These calculated values have been blurred a little, so none is exact.

Approximate r2SCAN+rVV10 with HSE06 band edges puts the conduction band offset E_c(film) − E_c(substrate) for P-3m1 SrZn2P2(0001) on R-3m RbTbS2(0001) (remark: 4f levels left out) at -2.97 eV.
Estimated energy change on moving the impurity from the main interface site to the Sb site in the 7th atomic layer of GaSb for carbon occupying the antimony site at the boundary between the InAs layer and the underlying GaSb(001) (areal density 1.33 × 10¹⁴ cm⁻²) (approximate r2SCAN meta-GGA): about 0.15 eV.
Entry for As- or P-site Se at the In0.5Al0.5As-on-InP(001) interface (areal density 1.43 × 10¹⁴ cm⁻²): approximate r2SCAN meta-GGA segregation energy from bulk InP = 0.1 eV.
For the InP/In0.625Ga0.375As heterojunction on InP(001), the conduction band offset E_c(second layer) − E_c(first layer) expected from approximate HSE06 + SOC is about -0.47 eV.
